Please note that all values here are machine-learned estimates of the indicated method's results, not actual calculations or measurements. Some random noise has been added.

The complex binding energy (neutral pair from neutral constituents, positive = bound) that ML-HSE06 assigns to a Fe interstitial paired with a F interstitial in 3C-carborundum is 2.58 eV.
Checked the ML-HSE06 neutral-state binding energy for Fe substituting for Mo as a nearest neighbour of a single Cl adatom in MoSe2 monolayer and got 1.3 eV.
Entry for interstitial Cu next to interstitial Cu in α-quartz SiO2 (P3221): ML-HSE06 pair binding energy for neutral pair from neutral constituents (positive if bound) = 0.8 eV.
Within the ML-r2SCAN+rVV10 approximation, the work of separation for Mo(110) in contact with Y2Si2O7(110) across an interface containing N at a coverage of 3/4 ML (remark: this method failed a lab check: a work of adhesion's change between two substrates) takes the value 1.7 J/m².
Within ML-r2SCAN+rVV10, the relaxed work of separation for W(110) in contact with CaF2(111) across an interface containing 0.82 ML of S (remark: this method failed a lab check: a work of adhesion's change between two substrates) comes to 0.3 J/m².
Evaluating the Eb (positive if bound) for neutral defects for a Ru interstitial complexed with substitutional Co on the Si site in zincblende SiGe (chemically ordered alloy) with ML-HSE06 gives about 1.78 eV.
[ML-r2SCAN] The relaxed adhesion energy (work per area to split the interface, minimized over which surface keeps the impurity) for the Pd(001)-on-CdF2(111) interface carrying N at 0.53 monolayer coverage (remark: not checked against measurements) is 0.57 J/m².
For the association energy for neutral defects (positive = bound) of the Zr-Ge pair (Zr_i–Ge_Si) in Si-I, ML-HSE06 yields 0.3 eV.
We report the ML-HSE06 pair binding energy (isolated defects minus complex) for neutral pair from neutral constituents for the complex formed by a sulfur substitutional and oxygen at an interstitial site in Ge as 1.08 eV.
ML-HSE06 predicts the pairing energy for neutral defects (energy cost of separating the pair) for C on Be's site next to Mo on Be's site in wurtzite BeO (P63mc) to be 0.7 eV.
[ML-HSE06] The pair binding energy (positive if bound) for neutral defects for the Cuᵢ–W_Si pair in Si is 1.79 eV.
The ML-HSE06 prediction for the binding energy Eb for neutral defects (positive means attraction) of interstitial Ag next to interstitial Cr in wurtzite BeO (P63mc) is 0.2 eV.
We consider a sulfur-for-nitrogen substitution next to a zirconium interstitial defect in β-Si3N4 (P6_3/m, no. 176), for which the ML-HSE06 association energy (neutral defects, isolated defects minus complex) is about 0.25 eV.
For a defect pair of Re at the Ge position and Ta at an interstitial site in zinc-blende Si0.5Ge0.5 (chemically ordered alloy), ML-HSE06 gives the pair binding energy (neutral pair from neutral constituents, isolated defects minus complex) as 2.3 eV.
With the ML-HSE06 functional, the binding energy (positive if they attract) (between neutral defects) for a nearest-neighbor v_O–Fe_Sn pair in rutile SnO2 works out to 2.1 eV.
The entry for an interstitial Cl atom at the plane of contact between PtSn2 (relaxed from COD 1539835) and Si(001) (remark: an idealized interface) records the ML-r2SCAN segregation energy per dopant atom as about -3.10 eV.
